These calculated values have been blurred a little, so none is exact

{"formula": "baddeleyite (ZrO2)", "case": "Ge_Zr substitutional defect with Sc substituting for Zr as its nearest neighbour", "xc": "approximate HSE06", "-1/-3 level below the conduction band minimum [eV]": 1.07}